Formula  Space group  System  Method  Remark  Result
ZnZr3O8(010) surface  #45  from the bulk band edges  ML-r2SCAN+U  -  ionization potential 6.75 eV
amorphous Si87Al13 oxynitride with 62% N  -  -  ML-r2SCAN+rVV10  a learned potential made the glass  formation energy per atom -1.73 eV per atom
Nd2MoTe4O14(010) surface  #2  -  ML-r2SCAN  -  surface energy σ 0.41 J/m²
non-crystalline Si17Ta11.2Sc3.9O67.9  -  -  ML-r2SCAN  a learned potential made the glass  predicted energy gap including band tails 3.96 eV
non-crystalline InGeSe (atomic ratio In:Ge:Se = 15:10:75)  -  -  ML-r2SCAN+rVV10  a learned potential made the glass  formation energy per atom -0.23 eV per atom
ScTi2Ga4  #139  neutral v_Ti defect, Ti-rich  ML-r2SCAN  -  E_form 2.17 eV
VO2(102) surface  #60  -  ML-r2SCAN  -  surface energy σ 0.85 J/m²
Sr2MnOsO6  #44  -  ML-PBEsol  -  ρ(300 K) 75 micro-ohm cm
(H3O)CdBr3  Pnma  -  ML-r2SCAN and r2SCAN+rVV10  -  total (electronic + ionic) dielectric constant 7.1
Ca9La3In24Sn8  #12  neutral v_In defect, In-rich  ML-r2SCAN  -  E_form 0.10 eV
amorphous SiO2/HfO2 with an oxide layer of 75% Mo and 25% Mg  -  -  ML-r2SCAN  a learned potential made the glass; this method failed a lab check; the HfO2 is largely crystalline  shift in threshold voltage -0.246 V
Bi3SbS6  #12  -  ML-r2SCAN+rVV10  -  total (electronic + ionic) dielectric constant 78